{"compound": "Ba2V5O9", "space_group": "P4/mmm", "method": "ML-r²SCAN", "lead of parallel spins over the best other order [meV per magnetic atom]": -79}